Values estimated by a neural network for real and hypothetical materials (not simulated directly)

We ran ML-r2SCAN+rVV10 on F-43m BeS(110) on P-3m1 Sb2Te(0001) and found that its shortest film–substrate distance is 3.30 angstrom.